compound	symmetry	system	theory	remark	transition level above valence band (0/-1) [eV]
Al2SiS	I-42d	S on Al's site	ML-hybrid DFT (HSE06)	further charges may be stable	0.87
Ag2MgGeSe4	No. 121	silver antisite on the magnesium site	ML-r2SCAN+rVV10 with HSE06 band edges	further charges may be stable	0.23
BaSr2Si3O9	No. 2	aluminum substitutional on silicon	ML-r2SCAN with HSE06 band edges	further charges may be stable	1.39
chalcopyrite BeSnP2	-	aluminum substitutional on tin	ML-r2SCAN with HSE06 band edges	further charges may be stable	0.03
Y2Al4O9	No. 55	yttrium antisite on the aluminum site	ML-r2SCAN with HSE06 band edges	further charges may be stable	5.95
Zn2SnSiP4	No. 82	manganese substitutional on tin	ML-hybrid DFT (HSE06)	further charges may be stable	0.40
Sr2GaNbO6	Fm-3m	O vacancy	ML-DD-RSH-CAM	further charges may be stable	4.90
ZrS2	R-3m	N on S's site	ML-r2SCAN+rVV10 with HSE06 band edges	further charges may be stable	0.03
Ba9Cu2Zn4O14	No. 12	copper vacancy	ML-DD-RSH-CAM	further charges may be stable	1.81
Cd4SeS3	No. 160	nitrogen substitutional on selenium	ML-hybrid DFT (HSE06)	further charges may be stable	0.40
Cs2ZnTiO4	P21	N on O's site	ML-r2SCAN with HSE06 band edges	further charges may be stable	2.52
CsBaGa2Se7	No. 45	boron substitutional on selenium	ML-r2SCAN+rVV10 with HSE06 band edges	further charges may be stable	1.43
MgCdSe2	No. 156	nitrogen substitutional on selenium	ML-r2SCAN+rVV10 with HSE06 band edges	further charges may be stable	0.38
Ge3WN4	No. 173	nitrogen antisite on the tungsten site	ML-hybrid DFT (HSE06)	further charges may be stable	0.62
Mg5Be7As8	No. 11	germanium substitutional on arsenic	ML-r2SCAN+rVV10 with HSE06 band edges	further charges may be stable	0.00
stannic sulfide	No. 164	rhodium substitutional on tin	ML-r2SCAN+rVV10 with HSE06 band edges	further charges may be stable	1.22
MgTe4Pd3O12	No. 11	chlorine substitutional on oxygen	ML-r2SCAN+rVV10 with HSE06 band edges	further charges may be stable	2.06
C7H10Al3ClNO12Os3	No. 2	osmium vacancy	ML-DD-RSH-CAM	further charges may be stable	3.22
Sc2VTe4	C2/m	As on Te's site	ML-r2SCAN+rVV10 with HSE06 band edges	further charges may be stable	0.02
Bi4Sb2O11	No. 2	germanium substitutional on antimony	ML-DD-RSH-CAM	further charges may be stable	1.32
gallium monoarsenide	No. 186	zinc substitutional on gallium	ML-r2SCAN with HSE06 band edges	further charges may be stable	0.02
silicon(IV) sulfide	No. 122	arsenic substitutional on sulfur	ML-hybrid DFT (HSE06)	further charges may be stable	2.30
V2O3(SeO3)2	No. 14	silicon substitutional on vanadium	ML-hybrid DFT (HSE06)	further charges may be stable	1.65
magnesium ditelluride	No. 205	neodymium substitutional on tellurium	ML-hybrid DFT (HSE06)	further charges may be stable; 4f levels left out	0.96
rubidium trifluorozincate	No. 194	zinc antisite on the rubidium site	ML-hybrid DFT (HSE06)	further charges may be stable	5.04
Sc2S5O13	P-1	N on O's site	ML-DD-RSH-CAM	further charges may be stable	3.24
La2Cd2Fe4S11	P-3m1	Br on S's site	ML-hybrid DFT (HSE06)	further charges may be stable	1.74
BaCaMnAs6	No. 2	manganese vacancy	ML-r2SCAN with HSE06 band edges	further charges may be stable	0.30
Ba4Ga6As12Te	No. 217	arsenic vacancy	ML-r2SCAN+rVV10 with HSE06 band edges	further charges may be stable	0.52
LuTaO4	C2/c	C on O's site	ML-hybrid DFT (HSE06)	further charges may be stable	3.09
La3Mg2RuO9	No. 14	chlorine substitutional on oxygen	ML-r2SCAN with HSE06 band edges	further charges may be stable	2.66
ScAl3N4	No. 8	magnesium substitutional on scandium	ML-r2SCAN with HSE06 band edges	further charges may be stable	1.11